Compound; Functional; Remark; Energy of formation ΔEf [eV/atom]
amorphous Zr58Fe42 at 1.981 g/cm³; ML-r²SCAN+rVV10; a learned potential made the glass; 0.18
glassy Si₀.₆₆B₀.₁₉P₀.₁₅O₀.₆₃N₀.₉; ML-r²SCAN+rVV10; a learned potential made the glass; -1.63